A fitted model's guesses

ML-DFT (r2SCAN) run on SnMoO₄ (space group Cmmm, orthorhombic), neutral O vacancy defect, O-rich regime finished: formation energy = 4.5 eV
ML-DFT (r2SCAN) run on Ru₂MnIn (space group Fm3̄m, cubic), neutral Mn vacancy defect, Mn-rich regime finished: formation energy = 2.8 eV
ML-DFT (r2SCAN) run on Ca₂RhRuO₆ (space group C2/c, monoclinic), neutral Ru vacancy defect, Ru-rich regime finished: formation energy = 5.6 eV
ML-DFT (r2SCAN) run on Hf₂WO₇ (space group P4/nmm, tetragonal), neutral Hf vacancy defect, Hf-rich regime finished: formation energy = 15.2 eV
ML-r2SCAN+rVV10 run on ZrTe3 (space group P21/m), neutral Te vacancy, Te-rich finished: formation energy = 0.7 eV
ML-DFT (r2SCAN) run on Mo7N8 (space group P-1), neutral N vacancy, N-rich finished: formation energy = 1.6 eV
ML-DFT (r2SCAN) run on Sr₂Ca₄CeRu₂O₁₂ (space group P1, triclinic), neutral Ca vacancy defect, Ca-rich regime finished: formation energy = 5.4 eV
ML-r2SCAN+rVV10 run on Na2PaUSe4 (space group P2/m), neutral Se vacancy, Se-rich finished: formation energy = 4.6 eV